Crystal & Theory & Remark & Estimated gap without tail states [eV] \\
\hline
melt-quenched amorphous Ge$_{0.08}$Sb$_{0.09}$Se$_{0.74}$S$_{0.09}$ & ML-r2SCAN+D3 & a learned potential made the glass & 1.5 \\
melt-quenched amorphous Ga$_{0.05}$As$_{0.43}$Te$_{0.07}$Se$_{0.45}$ & ML-r2SCAN+D3 & a learned potential made the glass & 1.5 \\
melt-quenched amorphous Ge$_{0.08}$Sb$_{0.13}$Se$_{0.72}$S$_{0.07}$ & ML-r2SCAN+D3 & a learned potential made the glass & 1.4 \\
melt-quenched amorphous As$_{0.33}$Te$_{0.67}$ & ML-HSE06 & a learned potential made the glass & 1.3 \\